SrF₂(110) on top of CrB₄(101)
functional: ML-r2SCAN+rVV10
remark: this method failed a lab check
interfacial work of separation: 0.53 J/m^2

Pd₃S(110) on top of Si₂CN₄(100)
functional: ML-r2SCAN+rVV10
remark: this method failed a lab check
interfacial work of separation: 1.34 J/m^2

Ag(111) on top of HoTl(100), fit 4
functional: ML-r2SCAN+rVV10
remark: this method failed a lab check
interfacial work of separation: 2.54 J/m^2

LaMg₃(111) on top of Cu₂ZnSnS₄(100)
functional: ML-r2SCAN+rVV10
remark: this method failed a lab check
interfacial work of separation: 2.74 J/m^2

P-3m1 SrMg2Sb2(0001) on F-43m AlAs(100), fit 2
functional: ML-r2SCAN+rVV10
remark: this method failed a lab check
interfacial work of separation: 1.11 J/m^2

Ti₂InN(0001) on top of TiSi(001)
functional: ML-r2SCAN+rVV10
remark: this method failed a lab check
interfacial work of separation: 3.88 J/m^2

ScAl₃N₄(010) [wurtzite (11-20)] on top of GaAs(110)
functional: ML-r2SCAN+rVV10
remark: this method failed a lab check
interfacial work of separation: 1.01 J/m^2

CuMnAs(001) on top of SrZnO₂(001)
functional: ML-r2SCAN+rVV10
remark: this method failed a lab check
interfacial work of separation: 1.68 J/m^2

KMgF₃(110) on top of Ir₃Ge₇(100)
functional: ML-r2SCAN+rVV10
remark: this method failed a lab check
interfacial work of separation: 0.57 J/m^2

MgSiN₂(100) on top of cubic TaN(100)
functional: ML-r2SCAN+rVV10
remark: this method failed a lab check
interfacial work of separation: 2.52 J/m^2

ZrTe₂(0001) on top of hexagonal MoS₂(0001), fit 2
functional: ML-r2SCAN+rVV10
remark: this method failed a lab check
interfacial work of separation: 0.29 J/m^2

P-4m2 AlGaAs2(100) [zincblende (110)] on P-4m2 InGaP2(100) [zincblende (110)]
functional: ML-r2SCAN+rVV10
remark: this method failed a lab check
interfacial work of separation: 2.04 J/m^2

PbSe(100) on top of Ru₇B₃(0001)
functional: ML-r2SCAN+rVV10
remark: this method failed a lab check
interfacial work of separation: 2.50 J/m^2

HfIr₃(100) on top of AgBr(110)
functional: ML-r2SCAN+rVV10
remark: this method failed a lab check
interfacial work of separation: 2.14 J/m^2

Y₂GeO₅(20-1) on top of Ca₃WO₆(010)
functional: ML-r2SCAN+rVV10
remark: this method failed a lab check
interfacial work of separation: 1.69 J/m^2

ScPt₃(110) on top of TiAl₃(112), fit 4
functional: ML-r2SCAN+rVV10
remark: this method failed a lab check
interfacial work of separation: 4.74 J/m^2